At the ML-r²SCAN level, orthorhombic ordered CaBi2Te0.5Se3.5 [Pbcm] shows an optical dielectric constant calculated with r2SCAN of 12.5.
At the ML-r²SCAN level, crystalline Ti3HfN4 on an amorphous SiO2 substrate (remark: a learned potential made the glass) shows an ideal work of separation with unrelaxed surfaces of 0.95 J/m².
At the ML-r2SCAN+rVV10 with HSE06 band edges level, 1L GaS supported on Pt (111) (remark: this method failed a lab check) shows an n-SBH of 1.12 eV.
According to ML-r2SCAN+rVV10 with HSE06 band edges, a cubic MgSe (100)/orthorhombic AgCuS (010) heterostructure has an E_v(MgSe) - E_v(AgCuS) of -0.21 eV.
At the ML-HSE06, on the structure from r2SCAN+rVV10 level, zincblende Sn0.5Si0.5 shows a high-frequency dielectric constant (HSE06) of 13.4.
According to ML-r²SCAN, monoclinic CsGaHP3O10 [P2/c] has an electron effective mass m* of 0.52 mₑ.
At the ML-r²SCAN level, Fe68Si22Mo10 amorphous alloy (remark: a learned potential made the glass; the modulus is about 15% above a fully relaxed glass's) shows a Young's modulus of 161 GPa.
At the ML-r²SCAN level, Ti5Ge3 on top of F-terminated diamond (100) shows a specific interfacial energy of -2.18 J/m².